Estimates for ideal, clean interfaces

| Crystal | Method | Remark | Work of separation [J/m^2] |
|---|---|---|---|
| I-42m Cu2CdGeSe4(001) on I4/m Ba2CaWO6(001) | surrogate r²SCAN+rVV10 | - | 0.93 |
| Ca (111)/LiTaO<sub>3</sub> (10−10) (lithium niobate type) interface | surrogate r²SCAN+rVV10 | this method failed a lab check: a work of adhesion's change between two substrates | 1.53 |
| LaTe (100) on an AlTaO<sub>4</sub> (010) substrate | surrogate r²SCAN+rVV10 | this method failed a lab check: work of separation | 1.42 |
| HfW<sub>2</sub> (111) on a ZrRh<sub>3</sub> (111) substrate | surrogate r²SCAN+rVV10 | - | 5.54 |
| Bi<sub>4</sub>Se<sub>3</sub> (0001) on a Cs<sub>2</sub>GeF<sub>6</sub> (111) substrate | surrogate r²SCAN+rVV10 | this method failed a lab check: work of separation | 0.18 |
| MnTe (0001) on a GaS (0001) substrate | surrogate r²SCAN+rVV10 | - | 0.17 |
| SrTl (100) on an AlP (100) substrate | surrogate r²SCAN+rVV10 | this method failed a lab check: work of separation | 2.19 |
| YbPd (110) on a MoSe<sub>2</sub> (0001) substrate | surrogate r²SCAN+rVV10 | this method failed a lab check: work of separation | 1.13 |
| P63/mmc C(0001) on I4/mcm CoSn2(101) | surrogate r²SCAN+rVV10 | - | 0.25 |
| K<sub>2</sub>SnCl<sub>6</sub> (100) on a BaHI (001) substrate | surrogate r²SCAN+rVV10 | - | 0.18 |
| P63/mmc Ho(10-10) on Pm-3m BaMoO3(110) | surrogate r²SCAN+rVV10 | - | 3.17 |
| TiAl (101) on a NdOCl (001) substrate | surrogate r²SCAN+rVV10 | this method failed a lab check: work of separation | 0.51 |
| Sn (101) on a Ni<sub>3</sub>N (10-11) substrate | surrogate r²SCAN+rVV10 | - | 3.34 |
| MgAu (110) on an Ir<sub>3</sub>Si (110) substrate | surrogate r²SCAN+rVV10 | - | 3.62 |
| P42/mnm RuO2(100) on Cmc21 BaMgF4(010) | surrogate r²SCAN+rVV10 | this method failed a lab check: work of separation | 0.36 |
| Cu<sub>2</sub>ZnSiTe<sub>4</sub> (001) on a Sr<sub>3</sub>As<sub>4</sub> (110) substrate | surrogate r²SCAN+rVV10 | - | 0.78 |
| P6/mmm YCu5(10-10) on P-43m Cu3NbS4(100) | surrogate r²SCAN+rVV10 | this method failed a lab check: work of separation | 1.97 |
| Pd<sub>7</sub>Se<sub>4</sub> (010) on a Ca<sub>2</sub>GeO<sub>4</sub> (100) substrate | surrogate r²SCAN+rVV10 | this method failed a lab check: work of separation | 1.15 |
| PrAlO<sub>3</sub> (01-12) on a Ca<sub>2</sub>Ta<sub>2</sub>O<sub>7</sub> (100) substrate | surrogate r²SCAN+rVV10 | - | 2.19 |
| Rh (111)/B-ended Mo<sub>2</sub>B (001) (CuAl2 type) interface | surrogate r²SCAN+rVV10 | this method has passed no lab check, and failed one on pairs that react | 5 |
| Au (111) on a FeNi<sub>3</sub> (100) substrate | surrogate r²SCAN+rVV10 | - | 3.55 |
| Mn<sub>2</sub>Au (001) on an Ag<sub>2</sub>BaGeS<sub>4</sub> (100) substrate | surrogate r²SCAN+rVV10 | this method failed a lab check: work of separation | 1.8 |
| Ga (010)/LaInO<sub>3</sub> (100) (orthorhombic perovskite type) interface | surrogate r²SCAN+rVV10 | this method failed a lab check: a work of adhesion's change between two substrates | 1.47 |
| Im-3m Fe(100) on Pnna GeAsSe(001) | surrogate r²SCAN+rVV10 | this method failed a lab check: work of separation | 1.7 |
| Zn (0001) on a Ca<sub>2</sub>V<sub>2</sub>O<sub>7</sub> (100) substrate | surrogate r²SCAN+rVV10 | this method failed a lab check: work of separation | 0.75 |
| ZrTe (11-20) on a Sn (100) substrate | surrogate r²SCAN+rVV10 | - | 1.25 |
| Fm-3m ThN(100) on P63/mmc BN(0001) | surrogate r²SCAN+rVV10 | this method failed a lab check: work of separation | 0.7 |
| δ-NbN (100) on a V (111) substrate | surrogate r²SCAN+rVV10 | - | 3.58 |
| Hf<sub>5</sub>Al<sub>3</sub>N (10-10) on a Sc<sub>2</sub>Te<sub>3</sub> (001) substrate | surrogate r²SCAN+rVV10 | this method failed a lab check: work of separation | 1.15 |
| CoSn (10-10) on a CoAl (110) substrate | surrogate r²SCAN+rVV10 | - | 3.11 |
| CuZn (110)/IrSi (011) (MnP type) interface | surrogate r²SCAN+rVV10 | this method has passed no lab check, and failed one on pairs that react | 2.64 |
| Co<sub>2</sub>MnAl (111) on a PbI<sub>2</sub> (0001) [4H polytype] substrate | surrogate r²SCAN+rVV10 | this method failed a lab check: work of separation | 0.89 |